Surrogate-model predictions

We ran ML-predicted r²SCAN+rVV10 on I4/mcm TiSb2(112) on P4/mmm MnPt(101) and found that its work per unit area to separate the interface into two free surfaces is 2.4 J m⁻².

We ran ML-predicted r²SCAN+rVV10 on the Ir2P(110) [Fm-3m]/LaAlO3(11-20) [R-3c] interface (remark: this method failed a lab check: work of separation) and found that its work per unit area to separate the interface into two free surfaces is 1.6 J m⁻².

When Be(0001) on a monoclinic tungsten trioxide-type WO3(010) substrate is calculated with ML-predicted r²SCAN+rVV10 (remark: this method failed a lab check: a work of adhesion's change between two substrates), the reversible work per unit area to separate the interface into two free surfaces is 1.6 J m⁻².

We ran ML-predicted r²SCAN+rVV10 on the Ti2O(0001) [P-3m1]/Si3N4(0001) [P6_3/m] interface (remark: this method failed a lab check: work of separation) and found that its work per unit area to separate the interface into two free surfaces is 4.8 J m⁻².

We ran ML-predicted r²SCAN+rVV10 on the Pt3Ge(112) [I4/mcm]/Pd2B(101) [Pnnm] interface and found that its work per unit area to separate the interface into two free surfaces is 3.1 J m⁻².

When the Cu3Sn(100) [Pmmn]/CrBr3(0001) [R-3] interface is calculated with ML-predicted r²SCAN+rVV10 (remark: this method failed a lab check: work of separation), the work per unit area to separate the interface into two free surfaces is 0.3 J m⁻².

When C2/c Bi2Ti4O11(20-1) on P-3m1 Sm2O2S(0001) is calculated with ML-predicted r²SCAN+rVV10, the work per unit area to separate the interface into two free surfaces is 0.9 J m⁻².

When Ni(001) on a ζ-Fe2N-type W2C(101) substrate is calculated with ML-predicted r²SCAN+rVV10 (remark: this method has passed no lab check, and failed one on pairs that react), the reversible work per unit area to separate the interface into two free surfaces is 4.5 J m⁻².